Surrogate-model predictions

surrogate r2SCAN run on C54 TiSi2, v(Si)-mediated Nb(Si) diffusion finished: migration barrier = 1.52 eV
ML-estimated HSE06 run on wurtzite GaN, Si-P pair (Si(N)–P(N)) finished: E_b for Fermi level at the valence band maximum (positive if bound) = 1 eV